Compound	Symmetry	Case	Method	Ionization potential [eV]
strontium potassium nickel fluoride SrK2NiF6	P21/c, No. 14	(010) facet, from the bulk band edges	ML-r2SCAN+U	7.10
lithium zirconium oxide Li2Zr6O13	C2/m, No. 12	(001) facet, from the bulk band edges	ML-DFT-r2SCAN	6.93
barium magnesium tungsten oxide Ba2MgWO6	I4/mmm, No. 139	(101) facet, from the bulk band edges	ML-DFT-r2SCAN	4.40
Mg2GeO4	Cmce, No. 64	(111) facet, from the bulk band edges	ML-DFT-HSE06	7.09
KGaBr4	Pm	(011) surface, from the bulk band edges	ML-r2SCAN+rVV10	7.13
Ca3Y2Si3O12	Ia-3d, No. 230	(110) facet, from the bulk band edges	ML-DFT-HSE06	7.03
K3Rb3Ga2As2P2	P1, No. 1	(112) facet, from the bulk band edges	ML-DFT-HSE06	2.55
CaSn(PO4)2	C2/c, No. 15	(11-3) facet, from the bulk band edges	ML-DFT-r2SCAN	8.38
LaAgTeS	R-3m, No. 166	(10-17) facet, from the bulk band edges	ML-r2SCAN+rVV10	5.17
strontium calcium sulfide Sr4CaS5	I4/mmm, No. 139	(110) facet, from the bulk band edges	ML-r2SCAN+rVV10	4.85
CuZnGeO4	P4122	(001) surface, from the bulk band edges	ML-DFT-r2SCAN	6.09
RbMgBO3	C2/m, No. 12	(131) facet, from the bulk band edges	ML-DFT-HSE06	6.06
cesium indium phosphide Cs3In2P3	P21/m, No. 11	(021) facet, from the bulk band edges	ML-r2SCAN+rVV10	2.63
SnAs2O7	P21, No. 4	(100) facet, from the bulk band edges	ML-DFT-r2SCAN	9.81
magnesium zinc oxide MgZnO2	P2/m, No. 10	(012) facet, from the bulk band edges	ML-DFT-HSE06	6.25
LiAl(SeO4)2	C2, No. 5	(20-3) facet, from the bulk band edges	ML-DFT-r2SCAN	9.09
Bi2Au5F21	P-1	(001) surface, from the bulk band edges	ML-DFT-r2SCAN	9.05
KLi2BN2	I4/mmm, No. 139	(110) facet, from the bulk band edges	ML-DFT-r2SCAN	2.83
BaSrGe	Pnma	(101) surface, from the bulk band edges	ML-DFT-r2SCAN	2.43
SrRhTeO6	P-31c, No. 163	(0001) facet, from the bulk band edges	ML-DFT-HSE06	4.48
ScVO2(SeO3)2	P21/c, No. 14	(001) facet, from the bulk band edges	ML-DFT-HSE06	7.77
K10Ge2Sb3P3	Pnma, No. 62	(001) facet, from the bulk band edges	ML-DFT-HSE06	2.49
calcium cobalt zirconium oxide CaCoZr2O6	R-3, No. 148	(10-10) facet, from the bulk band edges	ML-DFT-r2SCAN	5.02
NaSrLaSi4N10	P63mc, No. 186	(10-10) facet, from the bulk band edges	ML-DFT-r2SCAN	4.36
rubidium potassium telluride RbK5Te3	C2/c, No. 15	(010) facet, from the bulk band edges	ML-DFT-HSE06	3.98
C21H21NO	P1, No. 1	(010) facet, from the bulk band edges	ML-DFT-r2SCAN	5.13
Ba7Ta16VO48	P-31m	(11-22) surface, from the bulk band edges	ML-DFT-HSE06	5.50
sodium gold sulfide NaAuS	Ccc2, No. 37	(110) facet, from the bulk band edges	ML-DFT-HSE06	5.04
SrMnTeO6	P312, No. 149	(11-20) facet, from the bulk band edges	ML-r2SCAN+U	7.64
KCoS4	P212121	(011) surface, from the bulk band edges	ML-r2SCAN+rVV10	4.51
mercury tungsten oxide Hg2W3O8	P63mc, No. 186	(11-20) facet, from the bulk band edges	ML-r2SCAN+U	5.62
cesium lanthanum scandium telluride Cs3LaSc2Te6	I-42m, No. 121	(001) facet, from the bulk band edges	ML-DFT-HSE06	2.39